Machine-learning estimates, not calculations

crystal; space group; system; method; result
monoclinic HfO2; -; V_Hf-O_i complex; ML-HSE06; binding energy (positive if they attract) (v_Hf(-2) + O_i(0) → v_Hf–O_i(-2)) 2.07 eV
wurtzite GaN; -; Y_Ga-V_Ga pair; ML-estimated HSE06; association energy for Y_Ga(0) + v_Ga(-3) → Y_Ga–v_Ga(-3) 0.57 eV
diamond cubic Si; -; nearest-neighbour pair of Cr at an interstitial site and the Fe interstitial; estimated HSE06; equilibrium binding energy at mid-gap 0.28 eV
zinc-blende SiGe; F-43m; complex of a C_Si substitution and platinum substituting for silicon, an ordered alloy; ML-predicted HSE06; binding energy (positive if they attract) (between neutral defects) 0.25 eV
bixbyite In2O3; -; first-neighbour pair formed by one Ga atom in place of a host In atom and the O monovacancy; surrogate HSE06; energy released by the reaction Ga_In(0) + v_O(+2) → Ga_In–v_O(+2) 0.49 eV
wurtzite AlN; -; Zn at a site normally held by Al immediately neighbouring P at a site normally held by N; ML-HSE06; stabilization energy of the pair in P_N(+1) + Zn_Al(0) → P_N–Zn_Al(+1) 1.63 eV
monoclinic Ga2O3; -; substitutional Te on the O site next to one Mn atom in an interstitial position; ML-HSE06; pair binding energy at total charge +3 0.11 eV
4H-SiC; -; Sn in place of one Si atom paired with interstitial H; ML-HSE06; charge-neutral pair binding energy 0.13 eV
β-Si3N4; P63/m; Al on Si's site next to Sr on Si's site; ML-estimated HSE06; binding energy of the complex formed via Al_Si(-1) + Sr_Si(-2) → Al_Si–Sr_Si(-3) -1.17 eV
InGaZnO4; P2/m; Al on Zn's site next to interstitial Li, an ordered alloy; ML-estimated HSE06; pair binding energy for a Fermi level at the valence band's top -0.42 eV
wurtzite BeO; -; Y-on-Be substitution as a nearest neighbour of substitutional In on the Be site; ML-estimated HSE06; binding energy for In_Be(-1) + Y_Be(+1) → In_Be–Y_Be(0) 1.32 eV
zinc-blende AlAs; -; O interstitial immediately neighbouring Cr at an interstitial site; estimated HSE06; binding energy of the 0 complex 0.38 eV